crystal, symmetry, method, remark, result
rhombohedral Sc2Cr3O12, R-3, ML-r2SCAN+rVV10, -, heat of formation -2.41 eV per atom
amorphous Hf2Y2O7/Si heterojunction, -, ML-r2SCAN with hybrid band edges, a learned potential made the glass; this method failed a lab check, conduction band discontinuity ΔE_c (positive if higher in Hf2Y2O7) 1.64 eV
Ag2CdSnS4, Pmn21, ML-r2SCAN+rVV10, -, "isotope-pure κ_ph at T = 300 K, averaged over directions (BTE, r2SCAN) 0.71 W/m-K"
orthorhombic IrSb2 (0 1 0), Cmce, ML-r2SCAN, -, electron work function 4.74 eV